At the ML-r2SCAN+rVV10 level, Rb2HgO2 (001) (I4/mmm) on ZrO2 (111) (P2_1/c) (remark: this method failed a lab check) shows a work of separation of 0.24 J/m². According to ML-r2SCAN+rVV10, Ag (100) (Fm-3m) on K2PdCl4 (001) (P4/mmm) (remark: this method failed a lab check) has a work of separation of 0.22 J/m². According to ML-r2SCAN+rVV10, Pt (111) (Fm-3m) on Si3In (112) (P-4m2) [diamond structure (110)], lattice match 2 (remark: this method failed a lab check) has a work of separation of 4.04 J/m². According to ML-r2SCAN+rVV10, Fm-3m TaC(100) on P-4m2 AlInAs2(001) [zincblende (100)] (remark: this method failed a lab check) has a work of separation of 1.01 J/m². At the ML-r2SCAN+rVV10 level, P42/nmc ZrO2(100) on P2/c YTaO4(001) (remark: this method failed a lab check) shows a work of separation of 1.75 J/m². At the ML-r2SCAN+rVV10 level, GaP (110) (F-43m) on SnO2 (100) (P4_2/mnm) (remark: this method failed a lab check) shows a work of separation of 0.99 J/m². At the ML-r2SCAN+rVV10 level, MgS (100) (Fm-3m) on Si (110) (Fd-3m) (remark: this method failed a lab check) shows a work of separation of 0.65 J/m². According to ML-r2SCAN+rVV10, Im-3m Cs(100) on Pm-3m RuAl(110) (remark: this method failed a lab check) has a work of separation of 1.05 J/m².